Values estimated by a neural network for possibly hypothetical materials (not first-principles results).

With ML-BEEF-vdW, on RPBE's structures, we obtain for the (110) surface plane of ScRuIn$_3$ [#221] a H adsorption energy (BEEF-vdW) of -0.5 eV. With ML-r²SCAN, we obtain for calcium orthosilicate (Ca$_2$SiO$_4$) [#129] (at 300 K) a k$_L$ (no isotope scattering) of 7 W/m-K. Calculations on the neutral Vac$_\text{S}$ defect in La$_7$YZr$_{12}$S$_{36}$ [#160] (S-rich) with ML-r²SCAN+rVV10 yield a ΔE$_f$ of 3.3 eV. With ML-r²SCAN, we obtain for Ta$_2$V$_3$W$_6$ [#12] a B$_0$ of 258 GPa. Calculations on the Cd$_\text{i}$ defect in MgZnCdO$_3$ [#194] (in the growth that favours it most) with ML-r²SCAN with HSE06 band edges (remark: further charges may be stable) yield a ΔH$_f$ (E$_F$ = E$_{VBM}$ + E$_g$/2) of 1.8 eV. With ML-r²SCAN+rVV10, we obtain for Fr2AmBr4 [I4/mmm] a predicted band gap E$_g$ of 0.4 eV. Calculations on amorphous Si–Al–B–O–N (23.3 at.% Si, 12.2 at.% Al, 3.9 at.% B, 40 at.% O and 20.6 at.% N) with ML-r²SCAN+rVV10 (remark: a learned potential made the glass) yield a gravimetric density of 2.7 g/cc. Calculations on amorphous Fe77Ti23 oxide with ML-r²SCAN (remark: a learned potential made the glass) yield a static relative permittivity of 19.